Estimated by a model fitted to DFT

{"compound": "Fm-3m YPo(100) on Fm-3m TiN(100)", "method": "ML-predicted r²SCAN+rVV10", "work of separation per unit area [J/m^2]": 0.84}
{"compound": "cubic Pd (110)/hexagonal NbN (10-12) interface", "method": "ML-predicted r²SCAN+rVV10", "work of separation per unit area [J/m^2]": 4.88}